crystal & space group & case & functional & remark & result \\
\hline
Bi1 Ru1 Y4 & C2/c & - & ML-r2SCAN & - & E_form -0.52 eV atom⁻¹ \\
(001)-oriented Hf1 N2 Sr1 surface & P4/nmm & - & ML-r2SCAN & - & specific surface energy 0.86 J m⁻² \\
Ag1 N3 Nb1 V3 & P-4m2 & - & ML-HSE06 & - & estimated bandgap energy 0.00 eV \\
La2 S5 Sn1 & Pbam & point defect Snᵢ & ML-r2SCAN with HSE06 band edges & further charges may be stable & (+/0) defect level above the top of the valence band 0.50 eV \\
I4 Mg1 Rb2 & I4/mmm & - & ML-HSE06 & - & estimated bandgap energy 3.85 eV \\
GaAs/AlGaSb (Al fraction 0.875) heterojunction grown on GaSb(001) & - & - & ML-HSE06 + spin-orbit coupling & this method failed a lab check & valence band discontinuity ΔEv (positive if higher in GaAs) 0.11 eV \\
Al₀.₀₆₂₅Ga₀.₉₃₇₅As₀.₅Sb₀.₅/Al₀.₅₆₂₅Ga₀.₄₃₇₅As₀.₄₃₇₅Sb₀.₅₆₂₅ heterojunction grown on InP(001) & - & - & ML-HSE06 + spin-orbit coupling & this method failed a lab check & valence band discontinuity ΔEv (positive if higher in Al₀.₀₆₂₅Ga₀.₉₃₇₅As₀.₅Sb₀.₅) 0.16 eV \\
Cu8Mn4Ta2Sb2O23 & I-4m2 & - & ML-r2SCAN & - & E_form -1.61 eV atom⁻¹ \\
a-SiO₂/(Dy,Ho)Ox/a-HfO₂ (Dy:Ho = 75:25 in the interlayer) & - & - & ML-r2SCAN & a learned potential made the glass; this method failed a lab check; the HfO2 is largely crystalline & threshold voltage shift -0.374 V \\
PtIn2 on Si(001), with segregated As & - & - & ML-r2SCAN with HSE06 band edges & this method failed a lab check & n-type Schottky barrier height 0.53 eV \\
Ir6 Sc1 Ti5 & Immm & - & ML-r2SCAN & - & unscreened plasma frequency 3.83 eV \\
crystalline Ta3CuC4 on amorphous SiO2 & - & - & ML-r2SCAN & a learned potential made the glass; this method failed a lab check & effective work function (EWF) 4.22 eV \\